Neural-network predictions for real and hypothetical materials (not first-principles results).

Formula & Symmetry & Case & Functional & Remark & Result \\
\hline
Pb3Se4 & I212121 & - & ML-r²SCAN+rVV10 & - & predicted VBM–CBM gap 0.1 eV \\
ZnAl & Pm-3m & neutral Zn vacancy, Zn-rich & ML-r²SCAN & - & defect formation enthalpy ΔH_f -0.1 eV \\
CN2Sc6 & P-3 & - & ML-r²SCAN & - & shear elastic modulus 58 GPa \\
(30-1) Mo3Pd12Pt6TaV2 surface & P21/m & - & ML-r²SCAN & - & work function Φ 5.0 eV \\
Y3U2Ni5Sn2 & I4/mmm & - & ML-PBEsol & - & shear elastic modulus 37 GPa \\
amorphous Hf66Zr25Ti9 oxide & - & - & ML-r²SCAN & a learned potential made the glass & ε(0) 21 \\
LuO3Zn & P-1 & Va(Zn) migration, ion charge: 2, path: the easiest & ML-r²SCAN on a learned potential's paths & - & migration energy ΔE_m 1.5 eV \\
B6Be12Si5Sr5 & Pmm2 & - & ML-r²SCAN & - & bulk modulus B 90 GPa \\